These calculated values have been blurred a little, so none is exact.

The approximate r²SCAN+rVV10 with HSE06 band edges result for the CBM of the top layer relative to the bottom layer of a BiOCl/Mg(OH)<sub>2</sub> heterobilayer (remark: unreliable, as it has next to no gap) is -3.13 eV.
Result for the interface of β-Al<sub>0.25</sub>Ga<sub>1.75</sub>O<sub>3</sub> with β-Al<sub>1.5</sub>Ga<sub>0.5</sub>O<sub>3</sub>, (010) orientation, at the in-plane lattice constant of β-Al<sub>1.5</sub>Ga<sub>0.5</sub>O<sub>3</sub>, approximate dielectric-dependent hybrid with spin–orbit coupling level, CBM of the second layer relative to the first layer: about 1.4 eV.
Note on Ge migration by the vacancy mechanism in Ru (P63/mmc, hcp, on Ru's site, paired with a vacancy of Ru): diffusion activation energy with approximate DFT (r2SCAN) is about 4.45 eV.
The value we adopt for the approximate hybrid DFT (HSE06) binding energy of the complex for neutral defects (energy cost of separating the pair) of Ga on Si's site next to Te on Si's site in diamond cubic Si (Fd-3m) is 2.07 eV.
Approximate hybrid DFT (HSE06) energy change on moving the impurity from the interior of InP to the interior of In<sub>0.5</sub>Al<sub>0.5</sub>As for Zn in place of Al or In at the interface of In0.5Al0.5As on InP(001) (1.43×10¹⁴ per cm²): -0.16 eV.
The table lists the approximate DFT (r2SCAN) lowest energy found at a separation of 3.74 Å relative to the nearest-neighbor pair (charge state +2) for Al on Ga's site next to F on N's site in wurtzite GaN (P63mc) as about -0.14 eV.
The short answer is that the approximate hybrid DFT (HSE06) binding energy of the complex for Fermi level at the host's own trapped hole's level (energy cost of separating the pair) for a Hf–Si defect pair (Hf<sub>Zr</sub>–Si<sub>Zr</sub>) in monoclinic ZrO<sub>2</sub> (P2<sub>1</sub>/c) is -0.4 eV.
In this work, the acceptor ionization energy (0/1-) for Ga on Zr's site next to Nb on Zr's site in monoclinic ZrO2 (P21/c) at the approximate PBE0 level is about 4.39 eV.
With the approximate DFT (r2SCAN) functional, the metastable acceptor ionization energy (0/1-) for a Be–H defect pair (Be<sub>B</sub>–H<sub>i</sub>) in hexagonal BN works out to about 4.17 eV.
Approximate r²SCAN with HSE06 band edges puts the Schottky barrier Φ<sub>n</sub> for HfSi in contact with Si(100), with segregated W (remark: this method failed its lab check) at about 0.65 eV.
With exchange and correlation described by approximate DFT (r2SCAN), the metastable (1+/0) defect level above the top of the valence band for a N–S defect pair (N<sub>P</sub>–S<sub>P</sub>) in zincblende GaP (F-43m) is 1.41 eV.
In the approximate DFT (r2SCAN) description of In in place of Al or Ga at the interface of AlN on GaN(0001) (2.85×10¹⁴ per cm²), the energy change on moving the impurity from the interior of GaN to the interior of AlN is -0.2 eV.
The approximate r²SCAN+rVV10 with HSE06 band edges VBM of the film relative to the substrate for CdZnTe<sub>2</sub>(001) [P-4m2] [zincblende (100)] with a Cu<sub>2</sub>O(110) [Pn-3m] overlayer is 0.6 eV.
For the lowest energy found at a separation of 4.4 Å relative to the nearest-neighbor pair (charge state 0) of a N–Nb defect pair (N<sub>O</sub>–Nb<sub>Zr</sub>) in monoclinic ZrO<sub>2</sub>, approximate DFT (r2SCAN) yields 0.51 eV.
[approximate DFT (r2SCAN)] The lowest energy found at a separation of 4.37 Å relative to the nearest-neighbor pair (charge state 0) for a C–Ge defect pair (C<sub>N</sub>–Ge<sub>Al</sub>) in wurtzite AlN is 0.9 eV.
